| crystal | symmetry | system | method | remark | transition level above valence band (+1/0) [eV] |
|---|---|---|---|---|---|
| Ag3K3P2 | R-3m, no. 166 | point defect K(i) | ML-r2SCAN+rVV10 with HSE06 band edges | further charges may be stable | 1.77 |
| ordered GeSe0.5S0.5 | P21/m, no. 11 | point defect N(Ge) | ML-DFT-HSE06 | further charges may be stable | 0.33 |